Surrogate-model predictions

1. 4H-SiC, Nb_Si-H_i complex: estimated HSE06 binding energy (positive if they attract) (Fermi level at mid-gap) 1.09 eV
2. rutile SnO2, W_Sn-Cu_i complex: ML-predicted HSE06 binding energy (positive if they attract) (W_Sn(+1) + Cu_i(+1) → W_Sn–Cu_i(+2)) 0 eV
3. monoclinic HfO2, N interstitial next to Sn occupying one Hf site: surrogate HSE06 energy gain upon Sn_Hf(0) + N_i(+3) → Sn_Hf–N_i(+3) 0.56 eV
4. monoclinic ZrO2, Zn at a site normally held by Zr next to La substituting for Zr: ML-estimated HSE06 fixed-charge binding energy (q = 0) 1.44 eV
5. α-Al2O3 in R-3c, complex of one Re atom in place of a host Al atom and Mg substituting for Al at nearest-neighbour separation: ML-HSE06 energy released by the reaction Mg_Al(-1) + Re_Al(+4) → Mg_Al–Re_Al(+3) 1.69 eV